Estimates for ideal, clean interfaces

Calculations on P6/mmm SrAg5(10-10) on Pm-3m RuAl(100) with surrogate r2SCAN+rVV10 yield a work of separation (WoS) of 2.82 J m⁻².

Calculations on Fm-3m MgSe(100) on P63/mmc WSe2(0001) with surrogate r2SCAN+rVV10 yield a work of separation (WoS) of 0.32 J m⁻².